According to ML-r²SCAN, Au$_{2}$(Se$_{2}$O$_{5}$)(SeO$_{3}$)$_{2}$ (space group No. 15) has an estimated band gap with spin-orbit coupling of 2.02 eV.
According to ML-r²SCAN, Nb$_{3}$RhPt$_{2}$ZnAl$_{2}$ (space group No. 38) has a width of hyperbolic range of 0.000 eV.
At the ML-r2SCAN+rVV10 with HSE06 band edges level, Pbam Ru5Si3(010) on Fm-3m LiCl(100) (remark: this method failed a lab check) shows a hole barrier of 4.22 eV.
According to ML-r²SCAN, DyRe4Al8 (space group I4/mmm) has a cohesive energy of 5.33 eV/atom.